- Ba1 N2 O3 Si1 Y2 (I4cm, No. 108): ML-r2SCAN+rVV10 (remark: without LO-TO splitting) highest-frequency Γ mode without LO–TO splitting 943 cm-1
- amorphous Ge29Se41Te30: ML-HSE06 hybrid DFT (remark: a learned potential made the glass) estimated bandgap without tail states 1.71 eV
- K2 O7 Th1 Ti2 (Cmc2₁, No. 36): ML-HSE06 hybrid DFT electronic dielectric constant 4.14
- AlTi2NbO8 (Amm2): ML-r2SCAN+U modulus of rigidity (G) 103 GPa
- 1L Bi₂Se₃ in contact with PdTe₂: ML-r2SCAN+rVV10 energy per unit area to separate the interface into unrelaxed slabs 0.30 J/m²
- Ba8 Ge5 Mg6 Si5 (P1̄, No. 2): ML-r2SCAN meta-GGA (remark: without LO-TO splitting) highest-frequency Γ mode without LO–TO splitting 354 cm-1
- Br4 Ca1 Zn1 (P2₁/c, No. 14): ML-HSE06 hybrid DFT estimated bandgap energy 5.07 eV
- P-3m1 PtSe2(0001) on C2/m MgV2O6(001): ML-r2SCAN+rVV10 with HSE06 band edges (remark: this method failed a lab check) barrier height ΦBn 1.17 eV
- tetragonal AlInAs₂(112) [zincblende (110)] grown on half-Heusler YPtSb(110): ML-r2SCAN+rVV10 with HSE06 band edges VBM of AlInAs₂ relative to YPtSb -1.05 eV
- lithium niobate-structured LiNbO₃(112̄0) covered by Rh(001): ML-r2SCAN+rVV10 with HSE06 band edges barrier height ΦBn 1.40 eV
- In0.5Al0.1875Ga0.3125As/In0.25Ga0.75As0.75Sb0.25 on InP(110): ML-HSE06 + spin-orbit coupling (remark: this method failed a lab check) CBM of In₀.₂₅Ga₀.₇₅As₀.₇₅Sb₀.₂₅ relative to In₀.₅Al₀.₁₈₇₅Ga₀.₃₁₂₅As -0.02 eV
- Al4Cr3Mo6C4 (R3m): ML-r2SCAN meta-GGA room-temperature resistivity 68 uOhm cm
- As1 S1 Se1 (C2, No. 5), I substituting for S (IS): ML-r2SCAN with HSE06 band edges (remark: further charges may be stable) (+/0) thermodynamic transition level above the valence band edge 1.03 eV
- a-Al–Sc–Si–O (25.1 at.% Al, 10.2 at.% Sc, 3.9 at.% Si and 60.8 at.% O): an ML model of a learned potential mass density ρm 3.10 g/cm3
- a-Al–Hf–Ti–O (27.7 at.% Al, 5.3 at.% Hf, 4.9 at.% Ti and 62 at.% O): ML-r2SCAN+rVV10 (remark: a learned potential made the glass) elastic modulus (E) 157 GPa
- Au2 La1 Pd1 (Cmcm, No. 63): ML-r2SCAN meta-GGA formation energy per atom -0.78 eV/atom
- C₂H₉FeAsO₇V₂ (P1̄, No. 2): ML-HSE06 hybrid DFT estimated bandgap energy 2.76 eV
- CsSm(CO3)2 (C2/c), P on O's site: ML-HSE06 hybrid DFT (remark: further charges may be stable; 4f levels left out) acceptor ionization energy (0/-) 3.45 eV
- Fe1 Ni4 P4 Sb4 Ti3 (P2₁, No. 4): ML-r2SCAN+rVV10 modulus of rigidity (G) 75 GPa
- B2 O6 S1 (C2/m, No. 12): ML-r2SCAN+rVV10 modulus of rigidity (G) 20.9 GPa
- a-GaGeTe (atomic ratio Ga:Ge:Te = 32:40:28): ML-r2SCAN+rVV10 (remark: a learned potential made the glass) elastic modulus (E) 58 GPa
- LaAuO3 (Pnma), O vacancy: ML-DD-RSH-CAM (remark: further charges may be stable) (+/0) thermodynamic transition level above the valence band edge 1.69 eV
- As6 Ca2 Ir2 La1 Mo4 (R3m, No. 160): ML-r2SCAN meta-GGA plasma frequency ωp 1.93 eV
- Cr3 O6 W1 (P2, No. 3): ML-r2SCAN+U electron effective mass 3.2 m0
- Pd4 Sn6 Y1 (I4̄2m, No. 121): ML-r2SCAN, from the Fermi surface direction-averaged plasma frequency 3.63 eV
- melilite-type Ba₂MnSi₂O₇: ML-r2SCAN+U effective hole mass 21.3 m0
- P-3m1 PdTe2(0001) on Fddd Ag2SO4(001): ML-r2SCAN+rVV10 (remark: this method failed a lab check) work of separation W_sep 0.54 J/m²
- 1L SnSe in contact with Sn(101): ML-r2SCAN+rVV10 energy per unit area to separate the interface into unrelaxed slabs 0.54 J/m²
- IrTe2 on α-Ga2O3(0001): ML-r2SCAN meta-GGA specific interfacial energy 1.36 J/m²
- Cd5 Sc6 (012) surface (Immm, No. 71): ML-r2SCAN meta-GGA γ_surf 1.25 J/m²
- Cu6 Ga1 Sn1 (P6̄m2, No. 187): ML-r2SCAN meta-GGA mean linear CTE at 300 K 18.8 ppm/K
- F20 K1 Nb2 Sn3 (I4, No. 79): ML-r2SCAN+rVV10 and HSE06 static relative permittivity 10.0